- hexagonal Na₂MnF₆ (P6₃mc): ML-r²SCAN+U CBM effective mass 9 m_e